Estimates, from a fitted model

Columns: ML-estimated Debye temperature [kelvin]; ML-estimated volume per atom [Å³]
IAs1.26P0.14Se0.5 (P4/nmm): 139 32
RuMnPb$_{2}$O$_{6}$: 293 12.3
Gd$_{0.97}$Ce$_{0.03}$Ir$_{3}$: 198 17.3
LaSr0.26Ba0.74ZnO4: 367 15.0
Pt3Sb14: 221 26
Os$_{3}$Si: 335 13.5
TbSiS: 377 20
MnLi$_{3}$KBr$_{6}$: 180 27
YbAs$_{12}$Ru$_{4}$: 340 17.9
Te2BiNb: 156 28
Sn$_{3}$W$_{5}$: 295 17.8
Pd$_{20}$Mo$_{4}$Sb: 292 14.8
Al1.94Rh0.06O3: 965 8.8
Mn$_{2.15}$Ir$_{4.96}$Rh$_{0.04}$B$_{2}$: 297 12.3
NbNdGe$_{3}$: 323 19.4
CeMo₂Ge₂C: 354 16.4
Al$_{0.68}$Cu$_{1.32}$Hf (P6$_{3}$/mmc): 332 15.8
Ti$_{3}$Ir$_{7}$: 372 14.5
MgGe$_{2}$As$_{2}$: 310 21
CsTbBaTe$_{3}$ (Cmcm): 144 41
Nd$_{3}$Sb$_{5}$Zr (P6$_{3}$/mcm): 237 27
GeScNi$_{2}$P: 393 13.8
TaNbMoV (Im-3m): 298 16.4
LaCo$_{1.98}$As$_{1.88}$Sb$_{0.12}$: 319 17.4
LaGa2Rh3 (P6/mmm): 388 17.3
Ce7Pt3: 152 29
TmCr2Al20: 460 16.4
Nb$_{3}$Au$_{0.74}$Pt$_{0.26}$: 279 17.5
MgCr$_{6}$Si$_{6}$ (P6/mmm): 651 12.7
MoTiTaZr: 251 18.4
Ni$_{6}$GdLu: 315 14.4
Pm$_{0.85}$Y$_{0.15}$: 166 33